Surrogate-model predictions

## Pm-3m ScPt3(100) on Cmmm BiTi8O7(010)
ML-predicted r2SCAN+rVV10 results
interfacial work of separation: 3.19 J m-2

## Pm-3m Sc3InN(100) on P41212 SiO2(001)
ML-predicted r2SCAN+rVV10 results
remark: this method failed a lab check: work of separation
interfacial work of separation: 2.49 J m-2

## cubic silver(100) on orthorhombic AgCu2PS4(110)
ML-predicted r2SCAN+rVV10 results
remark: this method failed a lab check: work of separation
interfacial work of separation: 0.75 J m-2

## La(111) on N-ended Ta2N(0001) (ε-Fe2N structure)
ML-predicted r2SCAN+rVV10 results
remark: this method has passed no lab check, and failed one on pairs that react
interfacial work of separation: 3.12 J m-2

## rhombohedral Zr3O(0001) on cubic aluminum(110)
ML-predicted r2SCAN+rVV10 results
interfacial work of separation: 3.52 J m-2

## hexagonal boron nitride (0001) on hexagonal SrCuAs(10-10)
ML-predicted r2SCAN+rVV10 results
interfacial work of separation: 0.41 J m-2

## cubic Nb3Au(111) on rhombohedral PtCoO2(0001)
ML-predicted r2SCAN+rVV10 results
interfacial work of separation: 6.31 J m-2

## tetragonal Ta2Ni(110) on cubic cadmium selenide (110)
ML-predicted r2SCAN+rVV10 results
remark: this method failed a lab check: work of separation
interfacial work of separation: 2.47 J m-2

## hexagonal nickel nitride (0001) on cubic cadmium oxide (100)
ML-predicted r2SCAN+rVV10 results
remark: this method failed a lab check: work of separation
interfacial work of separation: 2.05 J m-2

## P42/mnm MgF2(110) on Fm-3m PbTe(110)
ML-predicted r2SCAN+rVV10 results
interfacial work of separation: 0.53 J m-2

## zirconium(0001) in contact with B-ended scandium diboride (11−21) (aluminium diboride type)
ML-predicted r2SCAN+rVV10 results
remark: this method has passed no lab check, and failed one on pairs that react
interfacial work of separation: 4.96 J m-2

## P-421c Pd4Se(110) on Cc Cu2SiSe3(010)
ML-predicted r2SCAN+rVV10 results
remark: this method failed a lab check: work of separation
interfacial work of separation: 1.99 J m-2